formula; space group; case; functional; remark; result
C; P63/mmc; dilute S solute on C's site; ML-r2SCAN+rVV10; -; enthalpy of dissolution of the solute from its elemental form 2.64 eV
GaTi6Ru7 (01-12) surface; R-3; -; ML-r2SCAN meta-GGA; -; γ_surf 2.97 J/m2
(La2O3)0.97(Al2O3)0.03 glass; -; -; ML-r2SCAN meta-GGA; a learned potential made the glass; total dielectric constant (electronic + ionic) 26.4
V12C3N (0001) surface; P312; -; ML-r2SCAN meta-GGA; -; vacuum work function 4.70 eV
GdTi63Mn3Ga3; P6/mmm; -; ML-r2SCAN meta-GGA; -; shear modulus 56 GPa
Sr2Cu3Si2GeMo2O15; I-4; -; ML-r2SCAN meta-GGA; without LO-TO splitting; highest optical phonon frequency at Γ 965 cm-1
Rb3V2Cl9; P63/mmc; -; ML-r2SCAN+U+rVV10; without LO-TO splitting; highest optical phonon frequency at Γ 373 cm-1
MgF2(110)/InGaP2(100) [zincblende (110)] interface; -; -; ML-r2SCAN+rVV10; this method failed a lab check; ideal work of separation 0.43 J/m2
ZrNi2Ga contact to InP(100); -; -; ML-r2SCAN with HSE06 band edges; this method failed a lab check; n-type Schottky barrier height 0.20 eV
In0.125Al0.125Ga0.75Sb/InxGa1−xAs (x = 0.9375) interface, pseudomorphic on GaAs0.3125Sb0.6875(001); -; -; ML-HSE06 + SOC; this method failed a lab check; VBO (In0.125Al0.125Ga0.75Sb relative to In0.9375Ga0.0625As) 0.70 eV
LiCa2InS4 (103) surface; I-4; -; ML-r2SCAN+rVV10; -; γ_surf 0.69 J/m2
(SnO2)0.686(In2O3)0.095(Ga2O3)0.089(PbO)0.13 glass; -; -; ML-r2SCAN meta-GGA; a learned potential made the glass; total dielectric constant (electronic + ionic) 15.4
Mn2ScO6; P-31m; -; ML-r2SCAN+U; -; shear modulus 76 GPa
LaIr2 contact to SiGe(100); -; -; ML-r2SCAN with HSE06 band edges; this method failed a lab check; n-type Schottky barrier height 0.59 eV
Rb3LuNb2O8; P-3m1; temperature: 300; ML-r2SCAN meta-GGA; -; average lattice thermal conductivity κ_L at room temperature without isotope scattering (Boltzmann transport equation, r2SCAN) 0.98 W/mK
crystalline Mo3Hf on amorphous HfSiO4 with 7 O/nm² between them; -; -; ML-r2SCAN meta-GGA; a learned potential made the glass; unrelaxed W_ad 1.85 J/m2